Estimates for ideal, clean interfaces

P-3m1 SrMg2As2(10-11) covered by P63/mmc Be(10-11) / estimated r2SCAN+rVV10 (remark: this method failed a lab check: work of separation) / ideal work of separation: 0.95 J/m²
I-42d CuGaS2(110) covered by I4/mmm NbPd3(001) / estimated r2SCAN+rVV10 (remark: this method failed a lab check: work of separation) / ideal work of separation: 2.27 J/m²
Pm-3m NbRh3(110) covered by P6222 NbGe2(10-10) / estimated r2SCAN+rVV10 / ideal work of separation: 4.67 J/m²
Pm-3m CuAu3(110) covered by P4/mbm Hf3Ge2(100) / estimated r2SCAN+rVV10 / ideal work of separation: 3.61 J/m²
Fm-3m ScS(100) on P42/nmc ZrO2(100) / estimated r2SCAN+rVV10 (remark: this method failed a lab check: work of separation) / ideal work of separation: 1.18 J/m²
F-43m AlP(110) covered by Pnnm PtGe2(101) / estimated r2SCAN+rVV10 (remark: this method failed a lab check: work of separation) / ideal work of separation: 1.39 J/m²
P-1 CaGe2O5(010) covered by P63/mmc Ti2AlC(0001) / estimated r2SCAN+rVV10 (remark: this method failed a lab check: work of separation) / ideal work of separation: 2.82 J/m²
Pnnm FeP2(010) covered by P-6m2 MoC(10-10) / estimated r2SCAN+rVV10 (remark: this method failed a lab check: work of separation) / ideal work of separation: 2.86 J/m²
Al(111)/NbC(110) / estimated r2SCAN+rVV10 (remark: this method has passed no lab check, and failed one on pairs that react) / ideal work of separation: 3.39 J/m²
Fm-3m DyH2(110) covered by P-62m Pt2Ge(10-10) / estimated r2SCAN+rVV10 / ideal work of separation: 2.71 J/m²
P-6m2 WC(11-20) on Pm-3m HfIr3(111) / estimated r2SCAN+rVV10 / ideal work of separation: 5.84 J/m²
Pm-3m Na3OCl(110) on Fd-3m Ca2Ta2O7(110) / estimated r2SCAN+rVV10 / ideal work of separation: 0.97 J/m²
I4/mmm TiAl3(001) covered by I4/mcm Cr5B3(112) / estimated r2SCAN+rVV10 / ideal work of separation: 4.38 J/m²
P-3m1 Nd2O3(0001) covered by Pnma PdSi(111) / estimated r2SCAN+rVV10 (remark: this method failed a lab check: work of separation) / ideal work of separation: 1.25 J/m²
P42/mnm Ti2N(110) on F-43m InP(110) / estimated r2SCAN+rVV10 (remark: this method failed a lab check: work of separation) / ideal work of separation: 3.12 J/m²
P42/mcm AgTaF6(001) on Cmcm CsCuO(100) / estimated r2SCAN+rVV10 / ideal work of separation: 1.05 J/m²
Cd(0001)/Si-terminated V3Si(111) / estimated r2SCAN+rVV10 (remark: this method has passed no lab check, and failed one on pairs that react) / ideal work of separation: 1.79 J/m²
P63/mmc Zn(0001) covered by P21/m HfTe3(001) / estimated r2SCAN+rVV10 / ideal work of separation: 0.59 J/m²
P-3m1 Ge2Sb2Te5(0001) covered by Pnma Co2Si(101) / estimated r2SCAN+rVV10 (remark: this method failed a lab check: work of separation) / ideal work of separation: 1.71 J/m²
P63/mmc Ti3Al(20-21) covered by P6/mmm TaB2(10-11) / estimated r2SCAN+rVV10 / ideal work of separation: 3.88 J/m²
P2/c ScNbO4(010) covered by R-3m BaNiF6(10-10) / estimated r2SCAN+rVV10 / ideal work of separation: 0.78 J/m²
I41/amd ScVO4(100) covered by C2/m Ni3Sn4(20-1) / estimated r2SCAN+rVV10 (remark: this method failed a lab check: work of separation) / ideal work of separation: 0.46 J/m²
I4/mcm Zr2Ni(211) covered by R-3m PdCoO2(01-12) / estimated r2SCAN+rVV10 / ideal work of separation: 4.45 J/m²
Pm-3m LiTl(110) on F-43m CdS(100) / estimated r2SCAN+rVV10 (remark: this method failed a lab check: work of separation) / ideal work of separation: 1.04 J/m²
F-43m ScPdSb(110) covered by Pnma GeSe(001) / estimated r2SCAN+rVV10 / ideal work of separation: 1.17 J/m²
Pm-3n Nb3Pt(110) covered by P6/mmm TiB2(10-11) / estimated r2SCAN+rVV10 / ideal work of separation: 4.48 J/m²
Pm-3m Ni3Si(111) covered by Pm-3m YPt3(111) / estimated r2SCAN+rVV10 / ideal work of separation: 3.5 J/m²
Fm-3m MgSe(100) covered by Pm-3m FeCo(110) / estimated r2SCAN+rVV10 (remark: this method failed a lab check: work of separation) / ideal work of separation: 1.28 J/m²
Fm-3m Ni(100) covered by Pm-3m MgPd(110) / estimated r2SCAN+rVV10 / ideal work of separation: 3.32 J/m²
F-43m InP(100) covered by I4/mmm NbPd3(001) / estimated r2SCAN+rVV10 (remark: this method failed a lab check: work of separation) / ideal work of separation: 3.27 J/m²
Be(0001) on MgTiO3(10−14) (ilmenite structure) / estimated r2SCAN+rVV10 (remark: this method failed a lab check: a work of adhesion's change between two substrates) / ideal work of separation: 1.07 J/m²
R-3c NdAlO3(01-12) on I-42d ZnGeP2(100) / estimated r2SCAN+rVV10 / ideal work of separation: 1.46 J/m²